A fitted model's guesses for known or invented materials

Compound, Symmetry, Method, Conduction-band effective mass [m0]
SmYCd2Ag2Ge2Cl16, P-1, ML-r2SCAN+rVV10, 1.3
Rb4Na2Li2HfThS8, Fdd2, ML-r2SCAN+rVV10, 1.7
Cs2K6Rb4GePd3F24, R-3m, ML-DFT (r2SCAN), 12
C6H8Br4N4Pt, C2/c, ML-r2SCAN+rVV10, 3
MgS2O6·6H2O, P-1, ML-r2SCAN+rVV10, 0.5
C6H6N4S4, C2/c, ML-r2SCAN+rVV10, 4
RbPbSbBr6, P312, ML-r2SCAN+rVV10, 0.9
CsTaWO6, P4122, ML-DFT (r2SCAN), 2.0